The numbers that follow are not calculations or measurements: all are machine-learned estimates of what the specified method would give. Some random noise has been added.

For interstitial Ni next to interstitial Zn in rhombohedral LaAlO3 (R-3c), the ML-predicted HSE06 binding energy of the complex for neutral pair from neutral constituents (positive if bound) is about 0.56 eV.
The E_b (energy released on pairing) for neutral defects that ML-predicted HSE06 assigns to a pair made of substitutional Mg on the Ge site and substitutional Sb on the Ge site (Mg(Ge)–Sb(Ge)) in rutile GeO2 is 3.91 eV.
The ML-predicted HSE06 value of the binding energy (positive if they attract) (between neutral defects) for a nearest-neighbor Al_Si–Ta_i pair in zircon-type ZrSiO4 is 6.00 eV.
In the ML-predicted HSE06 description of the Si_O–Na_i complex in α-SnO, the binding energy (positive if they attract) (between neutral defects) is 0.52 eV.
Within ML-predicted HSE06, the pair binding energy (neutral defects, isolated defects minus complex) for Bi incorporated on the O sublattice neighboring P incorporated on the O sublattice (Bi_O–P_O) in rutile SnO₂ (P4₂/mnm) comes to 1.0 eV.
ML-predicted HSE06 | an extra Ni atom on the monolayer directly beside a vacancy left by a missing Se atom in monolayer WSe2 (remark: all defects neutral) | pair binding energy | 2.8 eV
The binding energy (positive if they attract) (between neutral defects) obtained with ML-predicted HSE06 for the vacancy–Ni complex (V_O–Ni_Sc) in cubic Sc₂O₃ (#206) is 1.71 eV.
In the ML-predicted HSE06 description of the Si_As–Cl_i center in cubic GaAs, the E_b for neutral pair from neutral constituents (energy released on pairing) is 1.00 eV.
The ML-predicted HSE06 result for the complex binding energy for neutral pair from neutral constituents (positive = bound) of Ca on Ga's site next to Cd on Ga's site in wurtzite GaN (P63mc) is 0.4 eV.
For the Pd-Pd pair (Pd(Mg)–Pd(Mg)) in rock-salt MgO, ML-predicted HSE06 gives the binding energy (positive if they attract) (between neutral defects) as 0.7 eV.
We report the ML-predicted HSE06 binding energy (positive if they attract) (between neutral defects) for substitutional gold on the indium site adjacent to substitutional bromine on the oxygen site (Au_In–Br_O) in bixbyite In2O3 as 1.88 eV.
In the ML-predicted HSE06 description of the S-N pair (Sᵢ–Nᵢ) in InGaZnO₄ (IGZO) (P2/m, compositionally ordered alloy), the binding energy Eb for neutral defects (energy released on pairing) is 3.5 eV.
For a Ru-for-Zn substitution adjacent to a Cd-for-Zn substitution in ZnSe, ML-predicted HSE06 gives the pair binding energy (energy released on pairing) for neutral defects as 0.8 eV.
According to ML-predicted HSE06, the association energy (neutral defects, energy released on pairing) for a substitutional Ca impurity at the Sc site adjacent to a substitutional Sb impurity at the Sc site in C-type scandium(III) oxide equals 4.9 eV.
The binding energy (positive if they attract) (between neutral defects) that ML-predicted HSE06 assigns to the Sn_Y–Nb_i center in C-type Y2O3 is 1.9 eV.
